Estimates from a network trained on simulations for real and hypothetical materials:

compound, method, remark, electron barrier [eV]
I4/mmm NbGa3(101) on F-43m AlSb(110), ML-r2SCAN+rVV10 with HSE06 band edges, this method failed a lab check, 0.91
Cu2SnTe3(010) [Imm2]/As2S3(010) [P21/c] stack, ML-r2SCAN+rVV10 with HSE06 band edges, this method failed a lab check, 1.01
TaO2(101) [P42/mnm]/AlTaO4(010) [Pbcn] stack, ML-r2SCAN+rVV10 with HSE06 band edges, this method failed a lab check, 0.41
HfC(100) [Fm-3m]/Ag2BaS2(0001) [P-3m1] stack, ML-r2SCAN+rVV10 with HSE06 band edges, this method failed a lab check, 0.76
YGe3(001) [Cmcm]/PbTiO3(100) [P4mm] stack, ML-r2SCAN+rVV10 with HSE06 band edges, this method failed a lab check, 0.34
HfRu(110) [Pm-3m]/NaScO2(0001) [R-3m] stack, ML-r2SCAN+rVV10 with HSE06 band edges, this method failed a lab check, 4.70
Mo(100) [Im-3m]/MnTe(0001) [P63/mmc] stack, ML-r2SCAN+rVV10 with HSE06 band edges, this method failed a lab check, 0.97
Al(100) [Fm-3m]/PbO(100) [Pbcm] stack, ML-r2SCAN+rVV10 with HSE06 band edges, this method failed a lab check, 1.43
Co2MnSi(110) [Fm-3m]/La2SiO5(100) [P21/c] stack, ML-r2SCAN+rVV10 with HSE06 band edges, this method failed a lab check, 2.69
P63/mmc Ti3AlC2(0001) on Pc Ag2ZnSiS4(010), ML-r2SCAN+rVV10 with HSE06 band edges, this method failed a lab check, 0.82
NiAl(110) [Pm-3m]/BaO(100) [Fm-3m] stack, ML-r2SCAN+rVV10 with HSE06 band edges, this method failed a lab check, 0.55
VN(100) [Fm-3m]/FeF2(001) [P42/mnm] stack, ML-r2SCAN+rVV10 with HSE06 band edges, this method failed a lab check, 1.84
SrHg(111) [Pm-3m]/CaCO3(10-11) [R-3c] stack, ML-r2SCAN+rVV10 with HSE06 band edges, this method failed a lab check, 1.81
TiAl3(112) [I4/mmm]/HfO2(111) [Fm-3m] stack, ML-r2SCAN+rVV10 with HSE06 band edges, this method failed a lab check, 1.43
PtCoO2(01-12) [R-3m]/ZnS(110) [F-43m] stack, ML-r2SCAN+rVV10 with HSE06 band edges, this method failed a lab check, 1.67
NiS(10-11) [R3m]/AgCl(100) [Fm-3m] stack, ML-r2SCAN+rVV10 with HSE06 band edges, this method failed a lab check, 1.38
"NiS(10-11) [R3m]/MgO(100) [Fm-3m] stack, fit 2", ML-r2SCAN+rVV10 with HSE06 band edges, this method failed a lab check, 4.74
"NbSe2(0001) [P63/mmc]/SrTiO3(100) [Pm-3m] stack, fit 2", ML-r2SCAN+rVV10 with HSE06 band edges, this method failed a lab check, 2.13
I4/mmm In(101) on R-3m NaN3(01-12), ML-r2SCAN+rVV10 with HSE06 band edges, this method failed a lab check, 2.62
TmAu(110) [Pm-3m]/ZnF2(101) [P42/mnm] stack, ML-r2SCAN+rVV10 with HSE06 band edges, this method failed a lab check; 4f levels left out, 0.81
WP2(111) [Cmc21]/InSe(0001) [P63/mmc] stack, ML-r2SCAN+rVV10 with HSE06 band edges, this method failed a lab check, -0.01
Au(100) [Fm-3m]/Pd3P2S8(0001) [P-3m1] stack, ML-r2SCAN+rVV10 with HSE06 band edges, this method failed a lab check, 0.48
ZrGe(010) [Pnma]/Ge(111) [Fd-3m] stack, ML-r2SCAN+rVV10 with HSE06 band edges, this method failed a lab check, 0.59
ZrGe(001) [Pnma]/BeO(11-20) [P63mc] stack, ML-r2SCAN+rVV10 with HSE06 band edges, this method failed a lab check, 4.57
Pd3B(010) [Pnma]/YCuO2(10-10) [P63/mmc] stack, ML-r2SCAN+rVV10 with HSE06 band edges, this method failed a lab check, 2.10
TaNi2(110) [I4/mmm]/MgSb2O6(101) [P42/mnm] stack, ML-r2SCAN+rVV10 with HSE06 band edges, this method failed a lab check, 0.07
I4/mmm La2BiO2(101) on P-3m1 MgCl2(0001), ML-r2SCAN+rVV10 with HSE06 band edges, this method failed a lab check, 0.49
LaRh2(111) [Fd-3m]/NaI(100) [Fm-3m] stack, ML-r2SCAN+rVV10 with HSE06 band edges, this method failed a lab check, 1.04
NiS(11-20) [R3m]/Sr3SiO5(110) [P4/ncc] stack, ML-r2SCAN+rVV10 with HSE06 band edges, this method failed a lab check, 3.91
V2AlC(10-10) [P63/mmc]/Ba2ZrS4(001) [I4/mmm] stack, ML-r2SCAN+rVV10 with HSE06 band edges, this method failed a lab check, -0.77
Ti2C(111) [Fd-3m]/SiC2N4(100) [Pn-3m] stack, ML-r2SCAN+rVV10 with HSE06 band edges, this method failed a lab check, 2.80
La(110) [Fm-3m]/Sc4C3(110) [I-43d] stack, ML-r2SCAN+rVV10 with HSE06 band edges, this method failed a lab check, 0.58